orthorhombic ordered Sn₀.₅Ge₀.₅Te (No. 36) / ML-r2SCAN and r2SCAN+rVV10 / double refraction: 0.62
film of cubic Ar(111) on SnSe(010) (Cmcm) / ML-r2SCAN+rVV10 / shortest distance across the interface: 3.7 angstrom
hexagonal Mn₂ZnGaMo₂C₂ (No. 194) / ML-r2SCAN / cohesive energy: 4.8 eV per atom
monoclinic Ca₂Mg₂Cd₅SbAs₅ (No. 11), absolute temperature 300 K / ML-r2SCAN+rVV10 / 50% quantile of the κL-weighted phonon frequency distribution: 30 1/cm